Neural-network predictions for materials that may not exist (not simulated directly).

1. Y2Zn2Co3Os9 (space group P4/mmm, tetragonal): ML-r²SCAN imaginary dielectric function ε2(633 nm) 34.5
2. Pd4SiAu5 (space group P4/mbm, tetragonal): ML-r²SCAN imaginary dielectric function ε2(633 nm) 15.9
3. Ba4Al10FePt2 (space group P4/mmm, tetragonal): ML-r²SCAN imaginary dielectric function ε2(633 nm) 18.0
4. CaPd3 (space group P6_3/mmc, hexagonal): ML-r²SCAN imaginary dielectric function ε2(633 nm) 16.7
5. TbBe4FePt2Rh5 (space group P-3m1): ML-r²SCAN imaginary dielectric function ε2(633 nm) 25.5
6. Ba3CaAg20 (space group F-43m, cubic): ML-r²SCAN imaginary dielectric function ε2(633 nm) 8.6
7. Sr2ScPd3Al4 (space group P3m1, trigonal): ML-r²SCAN imaginary dielectric function ε2(633 nm) 13.5
8. Y2MgHfAs4 (space group P2/m): ML-r²SCAN imaginary dielectric function ε2(633 nm) 13.7
9. Ti6In2O (space group C2/m, monoclinic): ML-r²SCAN imaginary dielectric function ε2(633 nm) 21.8
10. V5SeGe2 (space group I4/mcm): ML-r²SCAN imaginary dielectric function ε2(633 nm) 20.8
11. Hf2Cr3Si (space group P6_3/mmc, hexagonal): ML-r²SCAN imaginary dielectric function ε2(633 nm) 28.4
12. Al4Zn8InSn3 (space group P1, triclinic): ML-r²SCAN imaginary dielectric function ε2(633 nm) 35.0